Estimates for ideal, clean interfaces

rhombohedral Ti5Al2C3(0001) on hexagonal Sc5Si3(0001); ML-estimated r2SCAN+rVV10; work of interfacial separation 3.6 J/m2